Values estimated by a neural network for materials that may not exist (not calculations).

crystal  space group  functional  reflectivity for light of wavelength 550 nm [%]
TiSi3Ag12Pd2  P4/mmm, tetragonal  ML-r2SCAN  61.4